Rough figures, taken from calculations and perturbed at random

compound, space group, case, method, remark, result
HfO2, Pca21, "-3 state of the interstitial N atom, polar orthorhombic", approximate HSE06, "r2SCAN's barrier changed by -0.35 eV from the smaller supercell to the larger, so it may not be converged in the cell's size", hopping barrier for long-range diffusion (along [0 0 1]) 1.86 eV
zinc-blende InP, -, complex of substitutional Be on the In sublattice and P replacing an In atom, approximate HSE06, -, +1/0 level relative to the VBM 1.34 eV